At the ML-r2SCAN and r2SCAN+rVV10 level, LaInGeS₄ [No. 4] shows a high-frequency dielectric constant of 6.44.
According to ML-r2SCAN+rVV10, hexagonal Mn₅Ge₃ (0001) grown on monoclinic HfSe₃ (001) (remark: this method failed a lab check) has a separation work of 1.40 J m⁻².
According to ML-DFT-HSE06, Sm3ScSb4 [R-3m] (remark: 4f levels left out) has a predicted bandgap energy of 0.00 eV.
According to ML-DFT-r2SCAN, Si₀.₆₅Mg₀.₃Ti₀.₀₅O₁.₀₇₄N₀.₄₁₈ glass (remark: a learned potential made the glass) has a formation energy per atom of -2.36 eV per atom.
At the ML-DFT-r2SCAN level, amorphous Ta61Si29Ti10 oxide (remark: a learned potential made the glass) shows a predicted band gap Eg including band-tail states of 3.54 eV.
According to ML-r2SCAN+rVV10, Y₂TlAg₃Hg₂Cl₁₂ [No. 7] has a hole effective mass of 2.20 mₑ.
At the ML-DD-RSH-CAM level, a Sn_In center in ordered AgIn₀.₅Al₀.₅Se₂ [No. 82] (remark: further charges may be stable) shows a transition level ε(0/-) measured from the VBM of 1.99 eV.
According to ML-DFT-r2SCAN, (SrO)₀.₄₅₇(Y₂O₃)₀.₁₇₃(SiO₂)₀.₃₀₉(La₂O₃)₀.₀₆₂ glass (remark: a learned potential made the glass) has a formation energy per atom of -3.38 eV per atom.